Machine-learning estimates, not calculations

At the ML-estimated r2SCAN+rVV10 level, ZrSi2(010) deposited on Ag(100) shows a work of separation of 2.35 J/m².

At the ML-estimated r2SCAN+rVV10 level, β-W(110) deposited on trigonal SiO2(01-11) (remark: this method failed a lab check: work of separation) shows a work of separation of 2.43 J/m².

According to ML-estimated r2SCAN+rVV10, Be(10-10) deposited on Li2CN2(101) (remark: this method failed a lab check: work of separation) has a work of separation of 0.74 J/m².

At the ML-estimated r2SCAN+rVV10 level, cubic La(100) deposited on ScGe2(010) shows a work of separation of 2.98 J/m².

At the ML-estimated r2SCAN+rVV10 level, Mo2C(010) deposited on Pd2B(010) shows a work of separation of 3.32 J/m².

According to ML-estimated r2SCAN+rVV10, Pt2Te3(0001) deposited on Ca4As2O(101) (remark: this method failed a lab check: work of separation) has a work of separation of 0.61 J/m².

According to ML-estimated r2SCAN+rVV10, PdCoO2(0001) deposited on Bi2O3(010) (remark: this method failed a lab check: work of separation) has a work of separation of 1.36 J/m².

According to ML-estimated r2SCAN+rVV10, Tl(0001) on C-ended Ti3AlC(111) (antiperovskite structure) (remark: this method has passed no lab check, and failed one on pairs that react) has a work of separation of 1.69 J/m².

According to ML-estimated r2SCAN+rVV10, LaGaO3(100) deposited on SiGe(110) has a work of separation of 2.02 J/m².

According to ML-estimated r2SCAN+rVV10, BaSnO3(100) deposited on CdSnP2(100) has a work of separation of 0.95 J/m².

According to ML-estimated r2SCAN+rVV10, La(111) in contact with Ti2N(110) (anti-rutile structure) (remark: this method has passed no lab check, and failed one on pairs that react) has a work of separation of 2.51 J/m².

According to ML-estimated r2SCAN+rVV10, ZrCl2(0001) deposited on Ba3Nb2O8(0001) has a work of separation of 0.19 J/m².

According to ML-estimated r2SCAN+rVV10, cubic TaN(100) deposited on Ba2BiSbO6(01-12) (remark: this method failed a lab check: work of separation) has a work of separation of 1.09 J/m².

At the ML-estimated r2SCAN+rVV10 level, NiSi(001) deposited on Ca(100) shows a work of separation of 2.17 J/m².

According to ML-estimated r2SCAN+rVV10, Ti(10-11) deposited on CaF2(111) (remark: this method failed a lab check: work of separation) has a work of separation of 0.94 J/m².

At the ML-estimated r2SCAN+rVV10 level, Sr2Ru3O10(100) deposited on IrSi(101) shows a work of separation of 1.3 J/m².

At the ML-estimated r2SCAN+rVV10 level, LuNbO4(110) deposited on Ag3PS4(100) shows a work of separation of 0.66 J/m².

According to ML-estimated r2SCAN+rVV10, PtGe2(110) deposited on SrCuAs(0001) (remark: this method failed a lab check: work of separation) has a work of separation of 1.03 J/m².

At the ML-estimated r2SCAN+rVV10 level, Fddd TiGe2(111) on P63/mmc Ta3AlC2(0001) shows a work of separation of 3.78 J/m².

At the ML-estimated r2SCAN+rVV10 level, NiSi(011) deposited on ZnCN2(110) (remark: this method failed a lab check: work of separation) shows a work of separation of 1.1 J/m².

According to ML-estimated r2SCAN+rVV10, ThTe(111) deposited on Cr2AlC(0001) has a work of separation of 2.88 J/m².

According to ML-estimated r2SCAN+rVV10, LaPt2(110) deposited on NaCl(110) (remark: this method failed a lab check: work of separation) has a work of separation of 0.93 J/m².

At the ML-estimated r2SCAN+rVV10 level, MgWO4(010) deposited on MgCN2(01-12) shows a work of separation of 0.98 J/m².

According to ML-estimated r2SCAN+rVV10, Pm-3m Cu3Au(111) on Cmc21 Ge2ON2(010) (remark: this method failed a lab check: work of separation) has a work of separation of 1.71 J/m².

According to ML-estimated r2SCAN+rVV10, KErTe2(10-14) deposited on RbNdSe2(10-14) has a work of separation of 0.89 J/m².

At the ML-estimated r2SCAN+rVV10 level, TmAu(100) deposited on NiAs(10-11) shows a work of separation of 3.33 J/m².

According to ML-estimated r2SCAN+rVV10, Pnma BaCu2S2(101) on Pnma PbBr2(001) has a work of separation of 0.48 J/m².

According to ML-estimated r2SCAN+rVV10, PdCoO2(01-12) deposited on TiNiSn(110) (remark: this method failed a lab check: work of separation) has a work of separation of 3.37 J/m².

According to ML-estimated r2SCAN+rVV10, Fm-3m Co(111) on Fd-3m Pd13Te3(111) has a work of separation of 2.91 J/m².

According to ML-estimated r2SCAN+rVV10, Cu(111) deposited on CaMg2As2(0001) (remark: this method failed a lab check: work of separation) has a work of separation of 1.37 J/m².

At the ML-estimated r2SCAN+rVV10 level, WS2(0001) deposited on ZnSnP2(101) shows a work of separation of 0.25 J/m².

According to ML-estimated r2SCAN+rVV10, B(10-11) deposited on NbFeSb(110) has a work of separation of 3.2 J/m².